Surrogate-model predictions

formula; space group; system; method; result
wurtzite ZnO; -; -1 state of B on the Zn site paired with a Zn vacancy; ML-estimated r2SCAN; migration enthalpy 2.02 eV
GeO2; P3121; +1 state of the Mn interstitial, α-quartz; ML-r2SCAN; migration barrier 0.33 eV
SiGe; F-43m; Fe atom at an interstitial site with charge +2, ordered zinc-blende; estimated HSE06; long-range migration barrier 0.76 eV
Nb; -; Te on Nb moving with a neighbouring V_Nb, bcc; surrogate r2SCAN; migration barrier 1.16 eV